Estimates, from a fitted model

ML-estimated highest Γ-point phonon frequency [cm⁻¹]
Mn1 O1 P1 Y1 (P4/nmm) | 509
Mg0.75Ca0.25F2 | 521
Cl6 In1 Li1 Na2 | 325
Zr0.95Hf0.05C0.87 | 575
Ag1 Cl19 Cs9 Sc3 | 328
Ge3 O9 Sr1 Zr1 | 911
Bi1 O9 Sm1 Te2 | 800
Mo2 O10 Sb1 | 1015
Cd1 N1 | 664
Si0.85Ge0.15O2.03H0.06 | 1330
Sr2Mn(OK)6 | 493
SmDyO3 | 612
Co1 In1 N2 | 710
Ca5SO8 | 966
N2 Ta5 (I4/mmm) | 617
K1.6Ag0.4CO3 | 1446